Output of a DFT surrogate for known or invented materials (not first-principles results):

Ga2Ir8As (P4/mmm, No. 123); ML-r²SCAN; interband contribution to ε2 at 3 eV: 18.4
LiScBa2C (P4/mmm, No. 123); ML-r²SCAN; interband contribution to ε2 at 3 eV: 6.14
Pd2CeSi (Pnma, No. 62); ML-r²SCAN; interband contribution to ε2 at 3 eV: 12.4
Pd9Pt2Sr (I41/amd, No. 141); ML-r²SCAN; interband contribution to ε2 at 3 eV: 10.9
Li2CuSn (F-43m); ML-r²SCAN; interband contribution to ε2 at 3 eV: 6.24
Ru3Zr6Mg2Hf3 (I4/mmm, No. 139); ML-r²SCAN; interband contribution to ε2 at 3 eV: 16.3
Sn2CuPtLa (P4/nmm, No. 129); ML-r²SCAN; interband contribution to ε2 at 3 eV: 11.2
Pu2LiSb3 (Immm, No. 71); ML-r²SCAN; interband contribution to ε2 at 3 eV: 10.1
CeMnFeGe2 (P-62m); ML-r²SCAN; interband contribution to ε2 at 3 eV: 13.0
MgAu4Sb (C2/m, No. 12); ML-r²SCAN; interband contribution to ε2 at 3 eV: 9.8
In2ZnPd2 (P-3m1, No. 164); ML-r²SCAN; interband contribution to ε2 at 3 eV: 12.5
RhOsPa3LaCa (Immm, No. 71); ML-r²SCAN; interband contribution to ε2 at 3 eV: 14.5
Al20V2La (Fd-3m, No. 227); ML-r²SCAN; interband contribution to ε2 at 3 eV: 18.5
Mn17Se15 (Pm-3m, No. 221); ML-r²SCAN; interband contribution to ε2 at 3 eV: 9.9
Ru2La4Ca (P21/m, No. 11); ML-r²SCAN; interband contribution to ε2 at 3 eV: 14.2
BaPdPt2 (R-3m); ML-r²SCAN; interband contribution to ε2 at 3 eV: 11.4
Hf2Zr (P63/mmc, No. 194); ML-r²SCAN; interband contribution to ε2 at 3 eV: 16.6
Zn2Ca3Sb (P-3m1, No. 164); ML-r²SCAN; interband contribution to ε2 at 3 eV: 9.1
AuCoSc2N (P4/mmm, No. 123); ML-r²SCAN; interband contribution to ε2 at 3 eV: 10.1
Rh12CaSi6 (R-3m, No. 166); ML-r²SCAN; interband contribution to ε2 at 3 eV: 11.4
Al2Pd3La2 (Cmcm, No. 63); ML-r²SCAN; interband contribution to ε2 at 3 eV: 11.6
Sn2CuTi4S (P-6m2, No. 187); ML-r²SCAN; interband contribution to ε2 at 3 eV: 13.0
Ru2Mg2Ca3 (Immm, No. 71); ML-r²SCAN; interband contribution to ε2 at 3 eV: 9.1
AuAlCo2 (Pm-3m, No. 221); ML-r²SCAN; interband contribution to ε2 at 3 eV: 10.4